A fitted model's guesses for materials that may not exist

With ML-r²SCAN+rVV10, we obtain for a-(Sc<sub>2</sub>O<sub>3</sub>)<sub>0.818</sub>(HfO<sub>2</sub>)<sub>0.182</sub> (remark: a learned potential made the glass) a formation energy E<sub>f</sub> of -3.77 eV atom⁻¹. With an ML model of a learned potential, we obtain for amorphous La61Si34Ti5 oxide a mass per unit volume of 5.07 g/cm3.